These calculated values have been blurred a little, so none is exact

- WC-type TaN, vacancy-mediated vanadium diffusion on the Ta sublattice: approximate DFT-r2SCAN migration barrier (within the (0 0 1) plane) 3.5 eV
- rhombohedral LaAlO3, Hf_i diffusion, net charge +4: approximate DFT-r2SCAN (remark: In r2SCAN a form with the displaced host atom further from the guest, or the host further rearranged, lies up to 0.5 eV below the lowest compact form) migration barrier (in all three dimensions) 3.51 eV
- YOF (space group R-3m), Na migration by the interstitial mechanism, rhombohedral, charge +1: approximate DFT-r2SCAN migration barrier (within the (0 0 1) plane) 2.96 eV
- ordered zincblende InGaAs2, vacancy-mediated Te diffusion on the As sublattice, doubly positive: approximate DFT-r2SCAN (remark: The guest and the vacancy have formal charges of one sign, so they may repel, and be kept together only by the definition; In r2SCAN, at the highest saddle, a mostly filled level lies 0.22 eV above the host's conduction edge, so with that method's gap the defect may not hold this charge there) migration barrier (within the (0 0 1) plane) 2.58 eV
- zincblende GaAs, Na_i diffusion, singly positive: approximate DFT-HSE06 migration barrier (in all three dimensions) 1.15 eV
- wurtzite GaN, Pt_i diffusion, net charge 0: approximate DFT-r2SCAN migration barrier (within the (0 0 1) plane) 1.17 eV
- hexagonal La2O3, vacancy-mediated Sn diffusion on the La sublattice, doubly negative: approximate DFT-HSE06 migration barrier (within the (0 0 1) plane) 1.2 eV
- rocksalt MgO, Ca_i diffusion, doubly positive: approximate DFT-r2SCAN (remark: r2SCAN's barrier changed by -0.37 eV from the smaller supercell to the larger, so it may not be converged in the cell's size; In r2SCAN a form with the displaced host atom further from the guest, or the host further rearranged, lies up to 0.2 eV below the lowest compact form) migration barrier (in all three dimensions) 1.98 eV
- Al2O3 (space group C2/m), H migration by the interstitial mechanism, θ-phase, charge -1: approximate DFT-r2SCAN migration barrier (along [0 1 0]) 1.55 eV
- bulk 2H-WS2, Zn_i diffusion, net charge 0: approximate DFT-r2SCAN migration barrier (within the (0 0 1) plane) 1.12 eV
- rutile TiO2, W_i diffusion, net charge +6: approximate DFT-r2SCAN migration barrier (within the (0 0 1) plane) 1.66 eV
- garnet Y3Al5O12, Cu_i diffusion, doubly positive, unpaired electrons: 1: approximate DFT-r2SCAN migration barrier (along [1 -1 -1]) 0.03 eV
- ZnSe (space group F-43m), Al migration by the interstitial mechanism, zinc-blende, charge +3: approximate DFT-r2SCAN (remark: In r2SCAN a form with the displaced host atom further from the guest, or the host further rearranged, lies up to 0.2 eV below the lowest compact form) migration barrier (in all three dimensions) 1.61 eV
- Sc2O3 (space group Ia-3), Zr migration by the interstitial mechanism, bixbyite, charge +4: approximate DFT-r2SCAN migration barrier (in all three dimensions) 2.73 eV
- BN (space group F-43m), Na migration by the interstitial mechanism, zinc-blende, charge +1: approximate DFT-HSE06 migration barrier (in all three dimensions) 1.42 eV
- zincblende ZnTe, O_i diffusion, net charge 0: approximate DFT-r2SCAN migration barrier (in all three dimensions) 0.58 eV